# A fitted model's guesses for possibly hypothetical materials (not calculations)

Calculations on Al4 Cd1 S1 Sb4 (space group R3m, No. 160) with ML-r2SCAN yield a polaron mass for holes of 0.55 m_e.